Machine-learning estimates, not calculations

Task: estimate the ML-estimated r2SCAN+rVV10 result for iridium monosilicide (101) on top of chromium disilicide (10-10) (remark: this method failed a lab check: work of separation).
Answer: work of separation (WoS) 3.4 J/m^2